Estimates, from a fitted model

# ML-estimated band gap [electron volts]; ML-estimated melting point [K]; ML-estimated volume per atom [Å^3]; ML-estimated enthalpy of formation from the elements [eV/atom]; ML-estimated modulus of rigidity [GPa]
B5H6Te2F2 (P21/c) | 3.76 490 13.9 -0.55 6.7
iron manganese fluoride Fe<sub>0.7</sub>Mn<sub>0.3</sub>F<sub>2</sub> | 6.14 1290 12.5 -2.62 33.3
tin aluminum oxide Sn<sub>0.85</sub>Al<sub>0.15</sub>O<sub>2</sub> | 4.11 1905 11.4 -2.12 101
Ca<sub>2</sub>Dy<sub>3</sub>MgSb<sub>2</sub>P<sub>3</sub> | 0.89 1769 26 -1.33 38.3
Ga<sub>2</sub>Ge<sub>0.9</sub>Sn<sub>0.1</sub>Se | 1.11 936 24 -0.37 31.4
K<sub>2</sub>Si<sub>4</sub>PdS<sub>4</sub>N<sub>4</sub> | 2.41 1255 18.6 -1.05 25.2
niobium tantalum oxide Nb<sub>0.0092</sub>Ta<sub>0.9068</sub>O<sub>2</sub> | 0.61 2190 11.8 -2.91 94
Cu<sub>1.85</sub>Zn<sub>0.66</sub>Cd<sub>0.44</sub>Ge<sub>0.9</sub>Si<sub>0.1</sub>S<sub>4.1</sub> | 2.12 1264 19.2 -0.57 31.4